Ce$_{0.86}$Pr$_{0.14}$O$_{2}$? ML-estimated atomic volume Ω is 14.48 Å³.
OK so Ca$_{3}$Cs$_{2}$O$_{16}$Se$_{4}$ has an ML-estimated volume per atom of 16.88 Å³/atom.
The room-temperature ML-estimated volume per atom V₀ of K$_{3}$S$_{12}$Sc$_{2}$V$_{3}$ is 24 Å^3.
Key facts about C$_{6}$Cu$_{3}$K$_{6}$O$_{20}$W
• ML-estimated atomic volume: 15.14 Å³